Calculated results with some random noise added

Crystal & Symmetry & System & Method & Remark & Result \\
\hline
monoclinic ZrO2 & - & first-neighbour pair formed by N at a site normally held by O and the Nb_Zr substitutional defect & approximate HSE06 & - & binding energy (positive if they attract) (N_O(-1) + Nb_Zr(-1) → N_O–Nb_Zr(-2)) 0.18 eV \\
rutile GeO2 & - & Ge vacancy next to a vacant O site & approximate HSE06 & v_Ge–v_O can rearrange into a lower defect; v_Ge(0) can rearrange into a lower defect; the host may rearrange around v_Ge(0); v_Ge can rearrange into a lower defect & neutral binding energy 4.65 eV \\
4H-SiC & - & nearest-neighbour configuration of a single O interstitial and a single Be atom replacing Si & approximate HSE06 & Be_Si–O_i can rearrange into a lower defect & binding energy (positive if they attract) (Be_Si(-2) + O_i(0) → Be_Si–O_i(-2)) 0.79 eV \\
polar orthorhombic HfO2 & - & Sc at a site normally held by Hf in the first coordination shell of one N atom in place of a host O atom & approximate HSE06 & - & neutral binding energy 1.34 eV \\
HfZrO4 & Pc & Y_Zr substitution beside tungsten in place of one hafnium atom, an ordered alloy & approximate HSE06 & - & location of ε(+1/0) above the valence band edge 3.62 eV \\
garnet Y3Al5O12 & - & Au(i)(-1) & approximate HSE06 & r2SCAN's barrier changed by +0.37 eV from the smaller supercell to the larger, so it may not be converged in the cell's size; In r2SCAN a form with the displaced host atom further from the guest, or the host further rearranged, lies up to 0.9 eV below the lowest compact form & rate-limiting migration barrier (in all three dimensions) 0.55 eV \\
β-Ga2O3 & - & Be replacing a Ga atom paired with a Ga interstitial & approximate HSE06 & Be_Ga–Ga_i(+2) has rearranged away from the named sites; the host may rearrange around Be_Ga–Ga_i(0); at or just beyond a band edge in HSE06 & transition level above valence band (+2/0) 4.18 eV \\
zinc-blende GaSb & - & interstitial Ca atoms [+2] & approximate r2SCAN & - & rate-limiting migration barrier (in all three dimensions) 1.57 eV \\
rhombohedral LiTaO3 & - & +3 state of In atom at an interstitial site & approximate r2SCAN & - & energy barrier for diffusion (excluding formation) (within the (0 0 1) plane) 4.04 eV \\
bixbyite In2O3 & - & complex of Ti on the In site and an extra, interstitial O atom & approximate HSE06 & - & Fermi-level-dependent binding energy at mid-gap 0.77 eV \\
2H-WS2 & - & one Re atom in place of a host W atom as a nearest neighbour of a vacancy left by a missing W atom & approximate HSE06 & Re_W–v_W(-3) may not be converged; the donor level of Re_W is probably too deep; v_W(-3) may not be converged & binding energy of the pair in charge state -3 1.35 eV \\
w-AlN & - & B on Al's site next to Li on Al's site & approximate HSE06 & - & binding energy (positive if they attract) (B_Al(0) + Li_Al(-1) → B_Al–Li_Al(-1)) 0.56 eV \\
wurtzite GaN & P63mc & C_N-Li_Ga pair & approximate HSE06 & C_N–Li_Ga can rearrange into a lower defect & fixed-charge binding energy for C_N(-1) + Li_Ga(-1) → C_N–Li_Ga(-2) -0.04 eV \\
α-Al2O3 & - & substitutional carbon on the aluminum sublattice & approximate HSE06 & - & ε(0/-1) − E_V 5.05 eV \\
Si3N4 & P63/m & Sn migration by the interstitial mechanism, β-phase, charge +2 & approximate HSE06 & - & migration barrier (along [0 0 1]) 0.23 eV \\
orthorhombic Si2N2O & - & V_Si-H_i complex & approximate HSE06 & v_Si–H_i(-3) may not be converged & transition level above valence band (-2/-3) 3.25 eV \\
h-BN & P63/mmc & nearest-neighbor pair of an extra, interstitial hydrogen atom and oxygen at a nitrogen site & approximate HSE06 & O_N–H_i(+2) is lower with its parts further apart & binding energy (positive if they attract) (O_N(+1) + H_i(+1) → O_N–H_i(+2)) -3.38 eV \\
wurtzite ZnO & - & Li_Zn-S_O complex & approximate HSE06 & Li_Zn probably holds its hole too weakly here & binding energy of the complex formed via Li_Zn(-1) + S_O(0) → Li_Zn–S_O(-1) -0.1 eV \\
NiSi & Pnma & vacancy-mediated Zr diffusion, orthorhombic, on Ni's site, paired with a vacancy of Ni & approximate r2SCAN & - & energy barrier for diffusion (excluding formation) (along [0 1 0]) 2.37 eV \\